Surrogate-model predictions for real and hypothetical materials (not first-principles results)

ML-r2SCAN gives double perovskite Sr2FeNbO6 [I4/m] a high-frequency dielectric constant of 5.28.
ML-HSE06 predicts that Lu4Gd4GaAl7O24 [P-1] has a high-frequency dielectric constant of 3.81.
ML-r2SCAN gives Mg3Zr6Zn10P6O40 [P-1] a high-frequency dielectric constant of 3.50.
ML-r2SCANh gives RbLi(NO3)2 [P-421m] a high-frequency dielectric constant of 2.10.
ML-HSE06 gives La2NiZrO6 [P21/c] a high-frequency dielectric constant of 4.47.
ML-HSE06 gives MgScGaTiO6 [P-1] a high-frequency dielectric constant of 3.90.
ML-r2SCAN predicts that Cd2Ga2S5 [P-1] has an ε∞ (r2SCAN) of 5.41.
ML-HSE06 predicts that VGa3MoF15 [R-3m] has a high-frequency dielectric constant of 2.22.
ML-r2SCAN gives Cu3VSe4 [P-43m] an ε∞ (r2SCAN) of 7.76.
ML-r2SCAN and HSE06 gives BaC4O4 [I4/mcm] a high-frequency dielectric constant of 3.03.
ML-HSEsol gives Ca2Zn2TeS3 [C2] a high-frequency dielectric constant of 4.63.
ML-HSE06 predicts that Rb2S3 [R-3m] has a high-frequency dielectric constant of 3.42.